compound, symmetry, method, Debye temp. [K]
tetragonal CrAu4Ag5, P4/mmm, ML-DFT (r2SCAN), 194